Read every value below as a machine-learned estimate of what the stated method would give, not as a calculation or measurement. Some random noise has been added.

With the ML-r2SCAN+rVV10 functional, the film-substrate work of separation (including relaxation, with the impurity remaining on the surface where it is more stable) for the Cu(111)/MnP-type NiGe(210) boundary decorated with 1/3 ML of C (remark: this method has passed no lab check, and failed one on pairs that react) works out to 2.0 J/m².
ML-r2SCAN+rVV10 predicts the work of separation (relaxed, with the impurity staying on whichever surface gives the lower energy) for ruthenium diboride-type OsB2(110) covered first with 6.0e14 Mn atoms per square centimetre and then with Ir(111) (remark: this method has passed no lab check, and failed one on pairs that react) to be 4.23 J/m2.
What does ML-r2SCAN give for the relaxed separation work (lower of the values for leaving the impurity on the film or on the substrate) of a film of Cd(0001) on V-ended aluminium diboride-type VB2(0001) with O at an areal density of 7.4 nm^-2 at the interface (remark: not checked against measurements)? about 0.8 J/m2.
Checked the ML-r2SCAN+rVV10 relaxed work of separation for the Zn(0001)/antifluorite-type Li2O(110) interface with an amount of B equivalent to 1/2 ML (remark: this method failed a lab check: a work of adhesion's change between two substrates) and got about 0.9 J/m².
Going by ML-r2SCAN, the segregation energy (best interface site versus semiconductor bulk, negative values favour pile-up) for the La5Si3/Si(001) heterointerface hosting one Co atom in an interstitial position (remark: an idealized interface) should be about -1.8 eV.
Evaluating the neutral-state binding energy for a defect pair in GaAs with an interstitial Mo atom next to the Al_i defect with ML-HSE06 gives 0.69 eV.
The table lists the ML-r2SCAN+rVV10 work of separation for W(110) on HfO2(210) (polar orthorhombic hafnia structure) with an amount of Cl equivalent to 1 ML trapped beneath the film (remark: this method failed a lab check: a work of adhesion's change between two substrates) as 0.8 J/m2.
[ML-HSE06] The defect-pair binding energy for the Cl_O substitutional defect immediately neighbouring a single O vacancy in CeO2 (remark: all defects neutral) is about 0.32 eV.
With ML-r2SCAN, the relaxed separation work (lower of the values for leaving the impurity on the film or on the substrate) for a layer of Pt(001) on a substrate of SrMoO4(112) (scheelite structure) with Mg impurities at 7.4e14 cm⁻² sandwiched between them (remark: not checked against measurements) is 1.03 J/m2.
Result for the Tl(0001)/C40-type TaSi2(10-11) interface with Cr at a dose of 1.4e15 cm^-2 (remark: not checked against measurements), ML-r2SCAN level, film-substrate work of separation (including relaxation, with the impurity remaining on the surface where it is more stable): 1.5 J/m².
We consider a pair of adjacent defects in SiGe (F-43m) comprising S at a site normally held by Si and Ga on the Ge sublattice, for which the ML-HSE06 pairing energy (isolated neutral defects minus neutral pair, positive if bound) is 2.2 eV.
For interstitial Cl and substitutional Br on the Si site in adjacent positions in the Si lattice, ML-HSE06 gives the neutral-pair binding energy as 2.8 eV.
Using ML-r2SCAN, we find that the interfacial dopant segregation energy for a substitutional N atom sitting between the TiAl3 film and the Si(111) surface (remark: an idealized interface) is -2.2 eV.
Here the relaxed separation energy per unit area for NiAl(110) bonded to TiO2-ended cubic perovskite-type SrTiO3(001) with S impurities at 5.5e14 cm⁻² in between (remark: this method failed a lab check: a work of adhesion's change between two substrates) is given by ML-r2SCAN+rVV10 as about 0.56 J/m².
Going by ML-r2SCAN+rVV10, the interfacial work of separation for Pd(111) bonded to Hf-ended orthorhombic perovskite-type SrHfO3(101) with 0.90 ML of F in between (remark: this method failed a lab check: a work of adhesion's change between two substrates) should be 1.9 J/m².
We consider Si with a single N interstitial sitting right next to a single Ca atom replacing Si, for which the ML-HSE06 pairing energy (isolated neutral defects minus neutral pair, positive if bound) is 2.2 eV.
